Estimates from a network trained on simulations for known or invented materials (not first-principles results):

BaSr3Ca2W2N8 (Fddd) (at 300 K) was studied in ML-r2SCAN, where its phonon thermal conductivity of the isotopically pure crystal equals 1.60 W/m·K.